## RhCoPd2 [I-4m2, No. 119]
ML-r2SCAN results
VLT (10 nm film): 16.3 %

## Zr2ScHf3O6 [C2/m, No. 12]
ML-r2SCAN results
product of resistivity and electron mean free path along the most favourable axis: 17.7 ×10⁻¹⁶ Ω m²